Output of a DFT surrogate (not calculations).

[ML-r²SCAN+rVV10] antifluorite Na₂O(110)/cubic BaMoO₃(100) interface (remark: this method failed a lab check): interfacial work of separation = 1.90 J/m^2
[ML-DFT-r2SCAN] Cu₂MgGeO₄ (I-42m), neutral copper monovacancy (VCu), Cu-rich chemical potentials: E_form = -0.14 eV
[ML-DFT-r2SCAN] BaLaO(AsO₄) (P-1), calculated at 300 K: kL (no isotope scattering) = 1.91 W/m-K
[ML-DFT-r2SCAN] HfPt₃ on a BAs(001) substrate: interfacial energy σ = 1.28 J/m^2
[ML-DFT-r2SCAN] Cu₁₀Si₂Pd₃Ru₉ (Fm-3m): bulk modulus K = 221 GPa
[ML-DFT-r2SCAN] Sc₃Ni₂Si₄ (C2/m): predicted electronic band gap = 0.00 eV
[ML-DFT-r2SCAN] V₆OsSi (Pm-3), (211) slab: surface energy σ = 3.03 J/m^2
[ML-DFT-r2SCAN] MgInPS (R3m): ion-clamped dielectric constant (r²SCAN) = 6.12
[ML-DFT-r2SCAN] fcc gold, dilute Mn dopant: solution energy relative to the elemental solute = -0.88 eV
[ML-r²SCAN+U] MnFe₂Co₅Sn₂O₁₅ (P-1): mh = 4.6 m_0
[ML-r²SCAN+rVV10 with HSE06 band edges] Fm-3m NdTe(100) on F-43m SiGe(110) (remark: this method failed a lab check; 4f levels left out): Schottky barrier height for electrons = 0.93 eV
[ML-DFT-r2SCAN] Sc₂Ru₅Si₃ (P4/mbm): bulk modulus K = 207 GPa